BeCoO2 (space group P21/m) | ML-r²SCAN+U shifted to the HSE06 gap | photon energy at which the direct absorption coefficient reaches 10 μm⁻¹ 5.0 eV
RbTlRaF6 (space group Imma) | ML-r²SCAN+U shifted to the HSE06 gap | photon energy at which the direct absorption coefficient reaches 10 μm⁻¹ 5.8 eV